Surrogate-model predictions:

Task: estimate the ML-r²SCAN result for Zr2Cu2Ga (Cmcm).
Answer: compression modulus 128 GPa

Task: estimate the ML-HSE06 + SOC result for Si0.9375Ge0.0625/In0.625Ga0.375P on Si0.375Ge0.625(001) (remark: this method failed a lab check).
Answer: VBO (first layer − the second layer) 0.16 eV

Q: What does ML-HSE06 + SOC give for an Al<sub>0.875</sub>Ga<sub>0.125</sub>As/Al<sub>0.25</sub>Ga<sub>0.75</sub>As<sub>0.9375</sub>P<sub>0.0625</sub> heterostructure, pseudomorphic on GaAs(001) (remark: this method failed a lab check)?
A: The VBO (first layer − the second layer) is -0.34 eV.

Q: What does ML-r²SCAN+rVV10 give for AgMg<sub>2</sub>BiSe<sub>4</sub> (No. 121) (absolute temperature 300 K)?
A: The κ<sub>L</sub> (isotopically pure) is 1.03 W/(m K).

Q: What does ML-RPBE give for the (001) surface plane of ReFeSi (No. 40)?
A: The ΔE_O (RPBE) is -0.48 eV.

Task: estimate the ML-r²SCAN result for Y4CTeSe2 (P2/m).
Answer: compression modulus 82 GPa

Task: estimate the ML-r²SCAN result for the (100) surface plane of SrGaB (No. 62).
Answer: surface energy 0.72 J/m^2

Task: estimate the ML-r²SCAN+rVV10 result for Pm-3m SrHg(100) on I-42m Ag2ZnSnS4(110) (remark: this method failed a lab check).
Answer: work of separation 2.03 J/m^2

Task: estimate the ML-r²SCAN result for Y<sub>3</sub>Ga<sub>5</sub>SiO<sub>14</sub> (No. 143).
Answer: heat of formation -2.81 eV/atom

Q: What does ML-r²SCAN give for TaHf<sub>4</sub>Au (No. 10)?
A: The estimated VBM–CBM gap is 0.00 eV.

Q: What does ML-r²SCAN+rVV10 give for RaHBrF (No. 8)?
A: The hole eff. mass is 3.10 mₑ.

Q: What does ML-HSEsol give for ordered Al<sub>0.5</sub>Ga<sub>0.5</sub>As<sub>0.6</sub>P<sub>0.4</sub> (No. 115)?
A: The static ε<sub>r</sub> is 10.6.

Task: estimate the ML-r²SCAN+U and HSE06 result for Ni2CrCl4 (P21/c).
Answer: static ε<sub>r</sub> 6.09

Q: What does ML-r²SCAN give for Ca2In(CN2)2N (P21/m)?
A: The estimated VBM–CBM gap is 2.46 eV.

Q: What does ML-r²SCAN give for CsSm(BH<sub>4</sub>)<sub>4</sub> (No. 88)?
A: The hole eff. mass is 7.4 mₑ.

Task: estimate the ML-r²SCAN+rVV10 result for Al(111) on GaAs(100), coincidence cell 2 (remark: this method failed a lab check).
Answer: work of separation 1.37 J/m^2